Every entry in this file is a machine-learned estimate of what the listed functional would return, not a calculated or measured result. Some random noise has been added.

The ML-r2SCAN value of the impurity-modified work of separation for K(110) on Ti-ended Ti2AlN(0001) (211 MAX structure) with a sheet density of 9.6e14 C atoms per cm² trapped beneath the film (remark: not checked against measurements) is about 1.70 J/m2.
Using ML-r2SCAN+rVV10, we find that the interfacial work of separation for K(110) deposited over Mg at a dose of 4.9e14 cm^-2 on LaAlO3(11-20) (rhombohedral perovskite structure) (remark: this method failed a lab check: a work of adhesion's change between two substrates) is 0.5 J/m².
The entry for Al(111) on TaB(111) (CrB structure) with 2.5 S atoms per square nanometre between them (remark: this method has passed no lab check, and failed one on pairs that react) records the ML-r2SCAN+rVV10 relaxed interfacial work of separation as 1.9 J/m2.
The impurity-modified work of separation that ML-r2SCAN assigns to the Pd(111)/KTaO3(110) (cubic perovskite structure) junction incorporating H at a dose of 5.9e14 cm^-2 (remark: not checked against measurements) is about 0.45 J/m².
Note on Cu(001) in contact with rock salt-type NbC(110) across an interface containing F at a dose of 1.2e15 cm^-2 (remark: not checked against measurements): impurity-modified work of separation with ML-r2SCAN is 1.05 J/m2.
This section concerns the Ba(110)/MgO(001) (rock salt structure) boundary decorated with F at 1.17 monolayer coverage (remark: not checked against measurements), whose work of separation (relaxed separated slabs minus the joined interface, per unit area, with the impurity on its preferred side) in ML-r2SCAN is 0.2 J/m2.
Turning to the Na(110)/TaN(001) (rock salt structure) stack with 13.0 atoms of S per square nanometre between the layers (remark: this method has passed no lab check, and failed one on pairs that react), the ML-r2SCAN+rVV10 relaxed work of separation (impurity left on the energetically preferred surface) amounts to 1.2 J/m².
ML-r2SCAN+rVV10 puts the relaxed separation energy per unit area for Cu(111) on ZrO2-ended cubic perovskite-type BaZrO3(001) with Cl at an areal density of 9.5 nm^-2 between them (remark: this method failed a lab check: a work of adhesion's change between two substrates) at 0.5 J/m².
For the interface between Pd(001) and B-ended CuAl2-type Mo2B(001) containing Cl at 8.2 atoms per nm² (remark: this method has passed no lab check, and failed one on pairs that react), the relaxed work of separation (impurity left on the energetically preferred surface) at the ML-r2SCAN+rVV10 level of theory is 0.7 J/m2.
As for C54-type TiSi2(111) coated with CoAl(110), with 11.1 atoms of C per square nanometre at the boundary (remark: this method has passed no lab check, and failed one on pairs that react), the relaxed interfacial work of separation with ML-r2SCAN+rVV10 comes out at about 2.3 J/m2.
